Surrogate-model predictions

{"compound": "baddeleyite (zirconia)", "system": "As–N complex (As_Zr–N_i)", "method": "ML-predicted hybrid DFT (HSE06)", "binding energy (positive if they attract) (As_Zr(0) + N_i(-1) → As_Zr–N_i(-1)) [eV]": 1.22}
{"compound": "monoclinic ordered Hf0.5Zr0.5O2", "space_group": "Pc", "system": "Lu–Mg complex (Lu_Zr–Mg_Zr), atomically ordered alloy", "method": "ML-estimated hybrid DFT (HSE06)", "remark": "shallow levels aren't counted", "transition level above valence band (+1/0) [eV]": 0.66}
{"compound": "alpha-quartz GeO2", "space_group": "P3121", "system": "Mg on Ge's site next to interstitial Ni", "method": "estimated hybrid DFT (HSE06)", "remark": "shallow levels aren't counted", "transition level above valence band (+1/0) [eV]": 1.74}
{"compound": "3C-silicon carbide", "space_group": "F-43m", "system": "Sn–H complex (Sn_C–H_i)", "method": "ML-predicted hybrid DFT (HSE06)", "binding energy (positive if they attract) (between neutral defects) [eV]": 0.66}
{"compound": "rhombohedral lanthanum aluminate", "system": "vacancy–Cr complex (V_Al–Cr_i)", "method": "estimated hybrid DFT (HSE06)", "remark": "shallow levels aren't counted", "transition level above valence band (+3/+1) [eV]": 0.7}
{"compound": "tetragonal strontium titanate", "system": "C–N complex (C_O–N_i)", "method": "ML-predicted hybrid DFT (HSE06)", "binding energy (positive if they attract) (C_O(+4) + N_i(+1) → C_O–N_i(+5)) [eV]": 1.12}
{"compound": "bixbyite indium oxide", "space_group": "Ia-3", "system": "P–Si complex (P_In–Si_In)", "method": "estimated hybrid DFT (HSE06)", "binding energy (positive if they attract) (between neutral defects) [eV]": 0.84}
{"compound": "HfO2", "space_group": "Pca21", "system": "W on Hf's site next to Zr on Hf's site", "method": "ML-estimated hybrid DFT (HSE06)", "binding energy (positive if they attract) (W_Hf(+2) + Zr_Hf(0) → W_Hf–Zr_Hf(+2)) [eV]": 0.02}
{"compound": "BN", "space_group": "F-43m", "system": "Hf on B's site next to interstitial Cr", "method": "estimated hybrid DFT (HSE06)", "binding energy (positive if they attract) (Hf_B(+1) + Cr_i(+1) → Hf_B–Cr_i(+2)) [eV]": -0.15}
{"compound": "germanium (Ge)", "system": "interstitial Au diffusion, singly positive", "method": "ML-hybrid DFT (HSE06)", "migration barrier [eV]": 0.17}
{"compound": "zinc-blende GaP", "space_group": "F-43m", "system": "F on P's site next to N on P's site", "method": "ML-predicted hybrid DFT (HSE06)", "binding energy (positive if they attract) (F_P(+1) + N_P(0) → F_P–N_P(+1)) [eV]": 0.33}
{"compound": "gallium arsenide (GaAs)", "system": "Cd–O complex (Cd_Ga–O_As)", "method": "ML-predicted hybrid DFT (HSE06)", "remark": "shallow levels aren't counted", "transition level above valence band (0/-2) [eV]": 1.32}
{"compound": "BAs", "space_group": "F-43m", "system": "Li migration by the vacancy mechanism, zinc-blende, on B's site, paired with a vacancy of B, charge +1", "method": "surrogate DFT (r2SCAN)", "migration barrier [eV]": 3.12}
{"compound": "aluminum nitride (AlN)", "system": "Mn–Al complex (Mn_Al–Al_i)", "method": "ML-estimated hybrid DFT (HSE06)", "binding energy (positive if they attract) (Fermi level at the valence band's top) [eV]": -0.78}
{"compound": "silicon (Si)", "system": "Fe–O complex (Fe_i–O_i)", "method": "ML-predicted hybrid DFT (HSE06)", "binding energy (positive if they attract) (Fe_i(0) + O_i(0) → Fe_i–O_i(0)) [eV]": 0.43}
{"compound": "corundum (alumina)", "system": "Be–La complex (Be_Al–La_Al)", "method": "estimated hybrid DFT (HSE06)", "binding energy (positive if they attract) (Be_Al(+1) + La_Al(+1) → Be_Al–La_Al(+2)) [eV]": 1.05}
{"compound": "tetragonal hafnium silicate (HfSiO4)", "space_group": "I41/amd", "system": "F–Na complex (F_O–Na_Hf)", "method": "ML-hybrid DFT (HSE06)", "remark": "shallow levels aren't counted", "transition level below conduction band (-2/-4) [eV]": 0.55}
{"compound": "β-gallium oxide", "system": "O-vacancy-assisted migration of O-site As, singly negative", "method": "ML-predicted DFT (r2SCAN)", "migration barrier [eV]": 3.71}
{"compound": "cubic carbon (C)", "space_group": "Fd-3m", "system": "Cl–Ni complex (Cl_C–Ni_i)", "method": "ML-estimated hybrid DFT (HSE06)", "binding energy (positive if they attract) (Cl_C(+1) + Ni_i(0) → Cl_C–Ni_i(+1)) [eV]": 2.4}
{"compound": "wurtzite beryllium oxide", "system": "La–vacancy complex (La_Be–V_O)", "method": "ML-predicted hybrid DFT (HSE06)", "binding energy (positive if they attract) (between neutral defects) [eV]": 4.52}
{"compound": "α-quartz SiO2", "space_group": "P3221", "system": "Se on O's site next to interstitial F", "method": "estimated hybrid DFT (HSE06)", "binding energy (positive if they attract) (Se_O(+1) + F_i(+1) → Se_O–F_i(+2)) [eV]": 2.69}
{"compound": "beta-silicon nitride", "system": "Ge–Sr complex (Ge_Si–Sr_Si)", "method": "surrogate hybrid DFT (HSE06)", "remark": "shallow levels aren't counted", "transition level above valence band (0/-1) [eV]": 1.66}
{"compound": "ordered crystalline IGZO", "system": "interstitial Co diffusion, triply positive", "method": "surrogate DFT (r2SCAN)", "migration barrier [eV]": 1.44}
{"compound": "CuAu-I ordered InGaAs2", "space_group": "P-4m2", "system": "C on Ga's site next to interstitial Ni, an ordered alloy", "method": "ML-predicted hybrid DFT (HSE06)", "binding energy (positive if they attract) (Fermi level at mid-gap) [eV]": 0.31}
{"compound": "α-calcium fluoride", "system": "O–Ti complex (O_F–Ti_Ca)", "method": "ML-predicted hybrid DFT (HSE06)", "remark": "shallow levels aren't counted", "transition level above valence band (+3/+2) [eV]": 1.21}
{"compound": "hexagonal lanthanum oxide", "system": "interstitial Si diffusion, doubly negative", "method": "ML-predicted hybrid DFT (HSE06)", "migration barrier [eV]": 1.17}
{"compound": "MgO", "space_group": "Fm-3m", "system": "Sn on Mg's site next to interstitial Co", "method": "ML-estimated hybrid DFT (HSE06)", "binding energy (positive if they attract) (Fermi level at the valence band's top) [eV]": -2.47}
{"compound": "2H-tungsten diselenide", "system": "Li–S complex (Li_W–S_Se)", "method": "ML-predicted hybrid DFT (HSE06)", "remark": "shallow levels aren't counted", "transition level above valence band (+1/0) [eV]": 0}
{"compound": "rutile tin dioxide", "system": "In–In complex (In_Sn–In_Sn)", "method": "ML-estimated hybrid DFT (HSE06)", "remark": "shallow levels aren't counted", "transition level above valence band (-1/-2) [eV]": 1.26}
{"compound": "CdTe", "space_group": "F-43m", "system": "Sc migration by the vacancy mechanism, zinc-blende, on Cd's site, paired with a vacancy of Cd, charge -1", "method": "ML-estimated DFT (r2SCAN)", "migration barrier [eV]": 1.22}